{"compound": "Y2OsC2", "space_group": "No. 62", "method": "ML-r²SCAN+rVV10", "E_form [eV atom⁻¹]": -0.5}
{"compound": "La2AlMoN5", "space_group": "No. 35", "method": "ML-r2SCAN", "E_form [eV atom⁻¹]": -1.3}
{"compound": "At8CaNi7O16", "space_group": "P-1", "method": "ML-r²SCAN+U", "E_form [eV atom⁻¹]": -0.9}
{"compound": "Mn2TaO6", "space_group": "No. 102", "method": "ML-r2SCAN", "E_form [eV atom⁻¹]": -2.4}